Surrogate-model predictions for known or invented materials.

| formula | method | remark | hole barrier [eV] |
|---|---|---|---|
| P63/mmc TiSe(10-10) on F-43m AlSb(111)B | ML-r2SCAN+rVV10 with HSE06 band edges | this method failed a lab check | 0.48 |
| W(111) (Pm$\bar{3}$n)/hexagonal SrAgP(0001) Schottky contact | ML-r2SCAN+rVV10 with HSE06 band edges | this method failed a lab check | 0.14 |
| C2/m TaSb2(10-1) on R-3m GaGeTe(0001) | ML-r2SCAN+rVV10 with HSE06 band edges | this method failed a lab check | 0.06 |
| tetragonal Ti$_5$Se$_4$(100)/cubic AlSb(110) Schottky contact | ML-r2SCAN+rVV10 with HSE06 band edges | this method failed a lab check | 0.56 |
| P63/mmc Ti(10-11) on Fm-3m PbTe(100) | ML-r2SCAN+rVV10 with HSE06 band edges | this method failed a lab check | 0.60 |
| hexagonal LaGa$_2$(10$\bar{1}$2)/orthorhombic Cd$_2$GeAs$_4$(001) Schottky contact, coincidence cell 3 | ML-r2SCAN+rVV10 with HSE06 band edges | this method failed a lab check | 0.36 |
| cubic HoHg(111)/orthorhombic YScO$_3$(110) Schottky contact | ML-r2SCAN+rVV10 with HSE06 band edges | this method failed a lab check; 4f levels left out | 4.61 |
| tetragonal MoO$_2$(100)/tetragonal HfSiO$_4$(101) Schottky contact, coincidence cell 2 | ML-r2SCAN+rVV10 with HSE06 band edges | this method failed a lab check | 1.63 |